Estimates, from a fitted model

Input parameters for Ba$_{0.94}$Eu$_{0.06}$Zn$_2$P$_2$: ML-estimated band gap energy = 1.54 eV
Properties of Rb$_2$Ga$_2$S$_5$
ML-estimated fundamental gap: 2.91 eV
One useful number: Cs$_{0.01}$K$_{0.99}$I (No. 225) has an ML-estimated band gap energy of 6.0 eV.
Near room temperature, the ML-estimated band gap E_g of K$_6$Ta$_4$O$_{25}$ is 4.07 eV.
ML-estimated fundamental gap of In$_{0.02}$TePb$_{0.98}$ is 0.17 electronvolts at RT.
At 300 K, Ba$_{0.4}$Hg$_{0.6}$Br$_2$ has an ML-estimated band gap of 3.5 eV.
Note that the room-temperature ML-estimated band-gap energy of Tb1.7Ga0.3HgSe4 is 1.15 electron-volts.
Take the ML-estimated bandgap of Co0.95Pd0.05Br2 to be 2.43 eV.
Table 1. Selected properties of KTa3(SeO6)2. ML-estimated band-gap energy: 4.2 eV
So the ML-estimated band gap of AgGaTiS$_4$ is 0.39 eV.
The standard ML-estimated fundamental gap of Cs0.2Tl0.8CeCdSe3 is 1.87 electronvolts.
In what follows, the ML-estimated band gap of Al3GaS6 is taken as 3.92 electron volts.
EuMo2AsO8 shows an ML-estimated fundamental band gap of around 1.29 electronvolts.
In what follows, the ML-estimated band gap of Nb$_3$Sn$_{0.55}$Tl$_{2.45}$Se$_8$ is taken as 0.48 electronvolts.
Key facts about NaH$_2$AsO$_4$
• ML-estimated band gap E_g: 5.47 eV
At ambient conditions the ML-estimated band gap of KLiSe$_{0.2}$S$_{0.8}$ (No. 129) is 3.80 eV.